Surrogate-model predictions

| Formula | Theory | Remark | Work of separation [J/m²] |
|---|---|---|---|
| Cu(100) (Fm-3m)/ZnSnSb2(110) (I-42d) interface | estimated r2SCAN+rVV10 | this method failed a lab check: work of separation | 1.81 |
| Im-3m Mo(110) on C2/c BiVO4(11-1) | estimated r2SCAN+rVV10 | this method failed a lab check: work of separation | 1.9 |
| Cu(110) (Fm-3m)/PdSi(111) (Pnma) interface | estimated r2SCAN+rVV10 | - | 2.85 |
| NbIr3(111) (Pm-3m)/Pt(110) (Fm-3m) interface | estimated r2SCAN+rVV10 | - | 4.66 |
| Ti2N(111) (P4_2/mnm)/PtTe(0001) (R-3m) interface | estimated r2SCAN+rVV10 | - | 2.23 |
| R-3m LiPb(11-20) on C2/m Ga2O3(100) | estimated r2SCAN+rVV10 | this method failed a lab check: work of separation | 0.73 |
| Fe3O4(100) (Fd-3m)/NiAs(10-10) (P6_3/mmc) interface | estimated r2SCAN+rVV10 | - | 1.34 |
| ScPd3(110) (Pm-3m)/YGe3(021) (Cmcm) interface | estimated r2SCAN+rVV10 | - | 3.05 |
| KBr(110)/Ce(111) interface | estimated r2SCAN+rVV10 | this method failed a lab check: a work of adhesion's change between two substrates | 0.49 |
| NbN(10-11) (P-6m2)/MnTe(10-12) (P6_3/mmc) interface | estimated r2SCAN+rVV10 | this method failed a lab check: work of separation | 1.97 |
| Fm-3m ErAs(100) on P63/mmc BN(0001) | estimated r2SCAN+rVV10 | this method failed a lab check: work of separation | 0.39 |
| MgCu2(111) (Fd-3m)/V2AlC(0001) (P6_3/mmc) interface | estimated r2SCAN+rVV10 | - | 4.35 |
| P-3m1 Pr2O2S(0001) on Pna21 ZnGeN2(100) | estimated r2SCAN+rVV10 | - | 1.37 |
| Fd-3m LaNi2(111) on P6/mmm SrPd5(11-21) | estimated r2SCAN+rVV10 | - | 3 |
| Bi2Ir2O7(100) (Fd-3m)/AlN(11-20) (P6_3mc) interface | estimated r2SCAN+rVV10 | this method failed a lab check: work of separation | 2.06 |
| MgGeN2(010) (Pna2_1)/AlP(110) (F-43m) interface | estimated r2SCAN+rVV10 | - | 1.64 |
| CuAu(110) (P4/mmm)/NaCl(110) (Fm-3m) interface | estimated r2SCAN+rVV10 | this method failed a lab check: work of separation | 0.56 |
| Pt3Sn(111) on Li2CO3(001) (zabuyelite structure) | estimated r2SCAN+rVV10 | this method failed a lab check: a work of adhesion's change between two substrates | 0.45 |
| LaRh(001) (Cmcm)/ZrTe2(0001) (P-3m1) interface | estimated r2SCAN+rVV10 | - | 1.31 |
| Nb3S4(10-10) (P6_3/m)/Ca3GeO(121) (Imma) interface | estimated r2SCAN+rVV10 | this method failed a lab check: work of separation | 1.47 |
| Immm Rb2PtS2(001) on R3m GeTe(11-20) | estimated r2SCAN+rVV10 | - | 0.37 |
| P4/mcc TaTe4(100) on Fm-3m Pt(110) | estimated r2SCAN+rVV10 | - | 1.98 |
| TiSi2(111) (Fddd)/TbMg(111) (Pm-3m) interface | estimated r2SCAN+rVV10 | - | 2.67 |
| NiSi2(110) (Fm-3m)/Pt(110) (Fm-3m) interface | estimated r2SCAN+rVV10 | - | 4.51 |
| Fd-3m LaNi2(100) on P-3m1 Ti2O(0001) | estimated r2SCAN+rVV10 | - | 3.74 |
| Co(100) (Fm-3m)/Cu3VSe4(100) (P-43m) interface | estimated r2SCAN+rVV10 | this method failed a lab check: work of separation | 1.44 |
| RbPrSe2(0001) (R-3m)/Cu2HgSiS4(010) (Pmn2_1) interface | estimated r2SCAN+rVV10 | - | 0.33 |
| Ta2GaC(0001) (P6_3/mmc)/GdAlO3(110) (Pnma) interface | estimated r2SCAN+rVV10 | this method failed a lab check: work of separation | 2.13 |
| NiTe2(0001) (P-3m1)/Ni2Si(001) (Pnma) interface | estimated r2SCAN+rVV10 | - | 1.62 |
| ScB2(10-11) (P6/mmm)/PmPo(100) (Fm-3m) interface | estimated r2SCAN+rVV10 | - | 1.73 |
| NaH(100) (Fm-3m)/AgAlSe2(110) (I-42d) interface | estimated r2SCAN+rVV10 | - | 0.48 |
| Tm(0001) (P6_3/mmc)/BaCl2(001) (Pnma) interface | estimated r2SCAN+rVV10 | this method failed a lab check: work of separation | 0.83 |